compound  space group  system  functional  remark  result
Rb₂BaCaSnF₈  I4/mmm, No. 139  -  ML-r2SCAN+rVV10  -  B0 53 GPa
amorphous W45Zn38Ge17 oxide  -  -  ML-r²SCAN  a learned potential made the glass  DC dielectric constant 10.2
IInTe₂  R-3m, No. 166  (01-15) surface plane  ML-r2SCAN+rVV10  -  workfunction 5.11 eV
non-crystalline arsenic-antimony-selenium (49 at.% As, 9 at.% Sb and 42 at.% Se)  -  -  ML-HSE06  a learned potential made the glass  estimated band gap excluding tail states 1.91 eV
V2Pd6Zn  Fmmm  -  ML-r²SCAN  -  estimated band gap Eg 0.00 eV
amorphous Al69Ge21Si10 oxide  -  -  ML-r²SCAN  a learned potential made the glass  DC dielectric constant 8.2
hexagonal MoS₂(0001)/tetragonal ZnP₂(001) stack  -  -  ML-r2SCAN+rVV10  this method failed a lab check  ideal work of separation (W_sep) 0.36 J/m2
Ca₃ZrSi₂O₉  P2₁/c, No. 14  F incorporated on the O sublattice  ML-HSE06  further charges may be stable  (0/−) level relative to the valence band maximum 6.03 eV
SrCaMnS₃  Pnma, No. 62  -  ML-r2SCAN+rVV10  -  hole effective mass mh* 5.2 m₀
Li4Al2Ge3TeS12  R-3  at 300 K  ML-r²SCAN  -  isotope-pure lattice thermal conductivity (LTC) 1.73 W m⁻¹ K⁻¹
BaScBSe₄  P2₁/m, No. 11  -  ML-r²SCAN  -  electron effective mass m* 1.04 m₀
Pt(001) on YAlO3(100) (orthorhombic perovskite structure)  -  -  ML-r2SCAN+rVV10 with HSE06 band edges  -  n-SBH 4.04 eV
tetragonal ThOTe(001) with a cubic NdSe(100) overlayer  -  -  ML-r2SCAN+rVV10 with HSE06 band edges  this method failed a lab check; 4f levels left out  n-SBH -0.38 eV
RbTl(SeO₃)₂  Fddd, No. 70  -  ML-r²SCAN  without LO-TO splitting  highest optical phonon frequency at Γ 865 cm^-1
ZrV₂Se₄  Cm, No. 8  -  ML-r2SCAN+rVV10  without LO-TO splitting  highest optical phonon frequency at Γ 277 cm^-1
Mg2Pd8In  C2/m  -  ML-r²SCAN  -  formation energy per atom -0.49 eV per atom